Estimates, from a fitted model

For each compound: ML-estimated linear thermal expansion coefficient [10⁻⁶/K]; ML-estimated thermal conductivity [W/(m K)]; ML-estimated enthalpy of formation [eV/atom]
SbF₅ (antimony(V) fluoride) [P6₃/mmc, No. 194]: 27 2.40 -2.26
LiYI4: 31 0.67 -1.53
La₀.₀₁Zn₂.₉₉Sb₂: 18 1.86 -0.12
FeLi: 25 28.6 0.12
BiZr₂CsO₆: 6.8 1.64 -2.83
LaSe₁₃: 21 0.63 -0.31
As₀.₅₄Ti₀.₄₆O₂: 11 3.05 -2.23
Si₄Pd: 10 19.2 -0.18
Ni₀.₉₆Pt₀.₀₄: 13 136 -0.03
Pr₂Ge₂O₇: 9 2.16 -2.89
AlGe₂HO₆: 5.8 5.4 -2.21
Cu₁₃Y: 15 90 -0.08
LaO(OH) (lanthanum hydroxide oxide): 12 4.01 -2.81
Mn2Ga0.9Bi0.1: 18 7.6 -0.16
Y4MgIn2: 13 2.00 -0.47
Sc₄Co₀.₆Ni₂.₄O₉.₇₈: 8 5.0 -2.85
Ho₃AsO₃: 10 2.28 -3.24
FeHoBaO₄: 10 3.03 -2.96
CdKBr₂F₁₃: 32 0.83 -1.48
YIr₆: 6.3 24.1 -0.24
Ti₆Si₂Ni: 10 15.3 -0.59
Cd₂Hf: 14 21.0 -0.14
FeVCs₅SiO₈: 17 0.99 -2.27
Si₁₈H₁₁: 12 14.7 0.03